non-crystalline nickel-palladium-boron (48 at.% Ni, 32 at.% Pd and 20 at.% B) | ML-r2SCAN (remark: a learned potential made the glass; the modulus is about 15% above a fully relaxed glass's) | Young's modulus: 103 GPa